# A fitted model's guesses for materials that may not exist (not calculations)

At the ML-r2SCAN level, orthorhombic InYSeS2 (space group Cmc21) shows an electronic contribution to the dielectric constant of 5.81. According to ML-HSE06, orthorhombic SnTi3O8 (space group Cmmm) has an electronic contribution to the dielectric constant of 5.40.